Machine-learning estimates for possibly hypothetical materials (not first-principles results):

We ran ML-r2SCAN+rVV10 with HSE06 band edges on a substitutional N atom (N<sub>P</sub>) in P (#64) (at the allowed chemical potentials that minimize its formation energy) (remark: further charges may be stable) and found that its defect formation energy at mid-gap is 1.72 eV.

We ran ML-r²SCAN on a Ti<sub>3</sub>Sb gate on a-HfO<sub>2</sub> (remark: a learned potential made the glass; this method failed a lab check) and found that its effective work function of the metal on the dielectric is 3.54 eV.